# Predictions of a model fitted to DFT for known or invented materials

crystal  space group  case  method  remark  result
TbIn4Bi3  No. 2  -  ML-r2SCAN+rVV10  4f levels left out  predicted energy gap 0.00 eV
CsErSiS4  No. 8  -  ML-HSE06 hybrid DFT  -  high-frequency dielectric constant 4.11
CaZrTe3O12  Cc  interstitial O  ML-r2SCAN+rVV10 with HSE06 band edges  further charges may be stable  ε(+1/0) − Ev 1.96 eV
GaGeSeS glass (atomic ratio Ga:Ge:Se:S = 3:32:51:14)  -  -  an ML model of a learned potential  -  ρ 3.98 g/cm3
Al–Si–O–N glass (19.8 at.% Al, 19.1 at.% Si, 47.7 at.% O and 13.4 at.% N)  -  -  ML-r2SCAN meta-GGA  a learned potential made the glass  formation energy per atom (ΔEf) -2.54 eV atom⁻¹
β-Ga2O3/β-AlGaO3 heterojunction on β-AlIn0.5Ga0.5O3(010)  -  -  an ML model of a dielectric-dependent hybrid + spin-orbit coupling  this method failed a lab check  conduction-band offset (β-AlGaO3 minus β-Ga2O3) 1.04 eV
amorphous Y0.7La0.3O1.09N0.27 on monolayer MoSe2  -  -  ML-r2SCAN with hybrid band edges  a learned potential made the glass; this method failed a lab check  conduction band discontinuity (barrier for electrons) 2.54 eV
(01-18) CdIn4Sb4O surface  No. 160  -  ML-r2SCAN meta-GGA  -  r²SCAN adsorption energy of OOH 3.38 eV
Tl2CoF4  No. 139  -  ML-GW (G0W0@r2SCAN)  -  predicted energy gap 3.64 eV
Te2Pd3Ru3Se2  P-6m2  -  ML-r2SCAN meta-GGA  -  plasma frequency 3.11 eV
Zr3Y on amorphous Al2O3  -  -  ML-r2SCAN meta-GGA  a learned potential made the glass; this method failed a lab check  effective work function 3.51 eV
crystalline Ta3V electrode on amorphous HfO2, interfacial oxygen 7 nm⁻²  -  -  ML-r2SCAN meta-GGA  a learned potential made the glass; this method failed a lab check  effective work function 4.05 eV
crystalline Zn3Zr on amorphous ZrO2 with 4.5 O/nm² between them  -  -  ML-r2SCAN meta-GGA  a learned potential made the glass; this method failed a lab check  effective work function 3.86 eV
Li4Br3F  Pmn21  -  ML-r2SCAN meta-GGA  -  static k value 5.20
NaCl  Fm-3m  (100) surface  ML-r2SCAN meta-GGA  -  IP 7.03 eV
In0.8125Ga0.1875As0.5P0.5/Hg0.125Zn0.875Se on GaAs(001)  -  -  ML-HSE06 + spin-orbit coupling  this method failed a lab check  conduction-band offset (Hg0.125Zn0.875Se minus In0.8125Ga0.1875As0.5P0.5) 0.22 eV
Mg2Al2NiPd3  No. 6  -  ML-r2SCAN meta-GGA  -  shear elastic modulus 41.5 GPa
amorphous Sb45Ge23Se32  -  -  ML-r2SCAN+rVV10  a learned potential made the glass  formation energy per atom (E_form) -0.01 eV atom⁻¹
P4/mmm TiAl(101) on P212121 Ag2GeO3(010)  -  -  ML-r2SCAN+rVV10  this method failed a lab check  work of separation 3.74 J/m2
Eu4LuGeS6  No. 123  -  ML-r2SCAN meta-GGA  -  predicted energy gap 0.00 eV
TiN (100)/monolayer PbI2 contact  -  -  ML-r2SCAN+rVV10  -  unrelaxed interfacial cleavage energy 0.40 J/m2
Hf17.2Al15.4Si3.2O64.1 glass  -  -  ML-r2SCAN with HSE06's shift  a learned potential made the glass; this method failed a lab check  predicted Tauc optical gap 5.79 eV
C6H8O2N3Cl  P21/c  -  ML-r2SCAN meta-GGA  -  mh* 7.4 m0
NaCuGa2Si  No. 74  -  ML-r2SCAN meta-GGA  -  K0 62 GPa